ML estimates for materials that may not exist.

[ML-r²SCAN+rVV10 with HSE06 band edges] tetragonal Ir₃Si(101) on a rhombohedral CuGaO₂(01-12) substrate (remark: this method failed a lab check): Schottky barrier height for holes = 1.32 eV
[ML-r²SCAN+rVV10 with HSE06 band edges] Pm-3m MgAu(110) on I-42d ZnSnP2(100) (remark: this method failed a lab check): Schottky barrier height for holes = 0.72 eV
[ML-r²SCAN+rVV10 with HSE06 band edges] I4/mmm In(001) on Pnma MgB4(100) (remark: this method failed a lab check): Schottky barrier height for holes = -0.29 eV
[ML-r²SCAN+rVV10 with HSE06 band edges] hexagonal Ru(0001) on an orthorhombic AlGaN₂(010) [wurtzite (10-10)] substrate (remark: this method failed a lab check): Schottky barrier height for holes = 2.25 eV
[ML-r²SCAN+rVV10 with HSE06 band edges] hexagonal Hf(0001) on an α-AlAsO₄(0001) substrate (remark: this method failed a lab check): Schottky barrier height for holes = 5.39 eV
[ML-r²SCAN+rVV10 with HSE06 band edges] P-6m2 WN(0001) on P-3m1 BaMg2Sb2(0001), fit 2 (remark: this method failed a lab check): Schottky barrier height for holes = 0.96 eV
[ML-r²SCAN+rVV10 with HSE06 band edges] cubic Ir(110) on a cubic K₂Pt(111) substrate (remark: this method failed a lab check): Schottky barrier height for holes = 1.95 eV
[ML-r²SCAN+rVV10 with HSE06 band edges] hexagonal Nb₂AlC(0001) on a cubic KMgF₃(100) substrate (remark: this method failed a lab check): Schottky barrier height for holes = 6.71 eV
[ML-r²SCAN+rVV10 with HSE06 band edges] orthorhombic SrNbO₃(101) on a cubic LaN(100) substrate (remark: this method failed a lab check): Schottky barrier height for holes = 1.14 eV
[ML-r²SCAN+rVV10 with HSE06 band edges] hexagonal TaB₂(10-11) on a cubic InAs(110) substrate (remark: this method failed a lab check): Schottky barrier height for holes = 0.78 eV
[ML-r²SCAN+rVV10 with HSE06 band edges] cubic YB₆(110) on a cubic GaP(100) substrate, fit 2 (remark: this method failed a lab check): Schottky barrier height for holes = 0.92 eV
[ML-r²SCAN+rVV10 with HSE06 band edges] P6/mmm SrPd5(10-10) on Cmcm Gd3NbO7(010) (remark: this method failed a lab check; 4f levels left out): Schottky barrier height for holes = 2.67 eV
[ML-r²SCAN+rVV10 with HSE06 band edges] cubic VN(100) on a cubic C(100) substrate (remark: this method failed a lab check): Schottky barrier height for holes = 0.97 eV
[ML-r²SCAN+rVV10 with HSE06 band edges] P63/mmc Tc(10-11) on I4mm Pb2ZrTiO6(100) [perovskite (110)] (remark: this method failed a lab check): Schottky barrier height for holes = 2.53 eV
[ML-r²SCAN+rVV10 with HSE06 band edges] fcc Ag(110) on an orthorhombic MgB₄(001) substrate (remark: this method failed a lab check): Schottky barrier height for holes = -0.25 eV
[ML-r²SCAN+rVV10 with HSE06 band edges] fcc Co(111) on a proustite Ag₃AsS₃(11-20) substrate (remark: this method failed a lab check): Schottky barrier height for holes = 0.63 eV
[ML-r²SCAN+rVV10 with HSE06 band edges] tetragonal Hf₂Si(101) on an orthorhombic Bi₂GeO₅(100) substrate (remark: this method failed a lab check): Schottky barrier height for holes = 2.71 eV
[ML-r²SCAN+rVV10 with HSE06 band edges] C2/m Pt3Si(110) on Pnma YAlO3(001) (remark: this method failed a lab check): Schottky barrier height for holes = 3.27 eV
[ML-r²SCAN+rVV10 with HSE06 band edges] cubic TaC(100) on a monoclinic B₄C(010) substrate (remark: this method failed a lab check): Schottky barrier height for holes = 1.42 eV
[ML-r²SCAN+rVV10 with HSE06 band edges] cubic TiN(100) on a M'-GdTaO₄(001) substrate (remark: this method failed a lab check; 4f levels left out): Schottky barrier height for holes = 4.84 eV
[ML-r²SCAN+rVV10 with HSE06 band edges] fcc Al(100) on an orthorhombic PtO₂(100) substrate (remark: this method failed a lab check): Schottky barrier height for holes = 1.34 eV
[ML-r²SCAN+rVV10 with HSE06 band edges] tetragonal HfH₂(101) on a tetragonal Pb₂ZrTiO₆(110) [perovskite (100)] substrate (remark: this method failed a lab check): Schottky barrier height for holes = 3.03 eV
[ML-r²SCAN+rVV10 with HSE06 band edges] hexagonal Nb₅N₆(0001) on a cubic BaS(100) substrate (remark: this method failed a lab check): Schottky barrier height for holes = 2.92 eV
[ML-r²SCAN+rVV10 with HSE06 band edges] hexagonal AuSn(0001) on a monoclinic LuNbO₄(22-1) substrate (remark: this method failed a lab check): Schottky barrier height for holes = 4.04 eV
[ML-r²SCAN+rVV10 with HSE06 band edges] Fm-3m Pt(111) on Fd-3m MgAl2O4(110) (remark: this method failed a lab check): Schottky barrier height for holes = 3.35 eV
[ML-r²SCAN+rVV10 with HSE06 band edges] Fm-3m ZrN(100) on P4/nmm BaZrN2(001) (remark: this method failed a lab check): Schottky barrier height for holes = 2.01 eV
[ML-r²SCAN+rVV10 with HSE06 band edges] tetragonal Mo₃B₂(110) on a cubic FeSi(110) substrate, fit 3 (remark: this method failed a lab check): Schottky barrier height for holes = 0.64 eV
[ML-r²SCAN+rVV10 with HSE06 band edges] cubic TaN(100) on an orthorhombic Zn₂SnO₄(010) [spinel (110)] substrate, fit 2 (remark: this method failed a lab check): Schottky barrier height for holes = 2.82 eV
[ML-r²SCAN+rVV10 with HSE06 band edges] body-centered tetragonal In(110) on a tetragonal NaMgAs(001) substrate (remark: this method failed a lab check): Schottky barrier height for holes = 0.89 eV
[ML-r²SCAN+rVV10 with HSE06 band edges] monoclinic NbAs₂(20-1) on a cubic BaF₂(110) substrate (remark: this method failed a lab check): Schottky barrier height for holes = 4.60 eV
[ML-r²SCAN+rVV10 with HSE06 band edges] tetragonal Mo₅Si₃(100) on a monoclinic ScTaO₄(010) substrate (remark: this method failed a lab check): Schottky barrier height for holes = 4.58 eV
[ML-r²SCAN+rVV10 with HSE06 band edges] tetragonal Ta₂Si(112) on a rhombohedral La₄Ti₃O₁₂(01-12) substrate (remark: this method failed a lab check): Schottky barrier height for holes = 3.85 eV